Estimates, from a fitted model

Columns: ML-estimated volume per atom [Å³]; ML-estimated Debye temperature [K]; ML-estimated highest zone-center phonon frequency [THz]; ML-estimated melting temperature T_m [K]
Mg2H4Pd 10.70 460 41 929
Mn2Ba3Rb2P6O21 14.64 350 35 1333
AlCsGeO4 17.23 330 28 1519
Pr3Cs3P4S16 27.1 210 17 1203
ZnK2O2 17.80 310 17 1115
Tl3SbSe4 29.7 110 6.6 675
rhombohedral FeF0.06Cl1.94 [R-3m] 21.8 230 11 920
Rb0.9Cs0.1PO2 19.04 230 31 864
I10H7F2N2O 23.6 130 60 387
Re3S7I7 [Pbcm] 29.7 140 16 727
trigonal TiSe0.8Te1.2 [P-3m1] 24.8 200 8.7 1386
Cs2SrMo2O8 19.63 230 28 1335
GdInMg2Te13Hg8 32.2 140 7.2 954
H2GeCO3SeF3 13.61 220 86 389
LaSBrO4 16.23 320 34 1178
TlAsCdS3 24.7 170 11 780